Compound	Symmetry	Case	Functional	Remark	Result
In(101) on GeO2(0001) (quartz structure)	-	-	ML-r2SCAN+rVV10 with HSE06 band edges	-	n-type barrier height 0.2 eV
Fe82Zr10B8 metallic glass	-	-	ML-r2SCAN	a learned potential made the glass	material density 7.4 g/cc
BaNbAsO6(110) surface	Pccn, #56	-	ML-r2SCAN	-	surface energy σ 0.7 J/m2
MgGaAlS4	I-4, #82	-	ML-r2SCAN	-	bulk modulus K 45 GPa
TlBa2CrNb2O9	P-3m1	(10-12) surface	ML-BEEF-vdW, on RPBE's structures	-	BEEF-vdW oxygen adsorption energy E_ads 0.7 eV
ZnS6F2(11-1) surface	C2/m, #12	-	ML-r2SCAN+rVV10	-	surface energy σ 0.2 J/m2
Hf13Nb2WC9N7	P4/mmm, #123	-	ML-r2SCAN	-	rigidity modulus 196 GPa
a-Nb0.66Ba0.19B0.08Al0.07O0.91N0.77	-	-	ML-r2SCAN+rVV10	a learned potential made the glass	material density 4.9 g/cc
Cs2PdO2	Immm	-	ML-r2SCAN	-	rigidity modulus 17 GPa
a-Co49B44Fe7	-	-	ML-r2SCAN	a learned potential made the glass	material density 7.5 g/cc
Ca2Sc2O5(100) surface	Pbam, #55	from the bulk band edges	ML-r2SCAN	-	valence band maximum below the vacuum level 5.2 eV
PdSn4/ZnO(0001) Schottky junction	-	-	ML-r2SCAN	-	interfacial energy σ 0.8 J/m2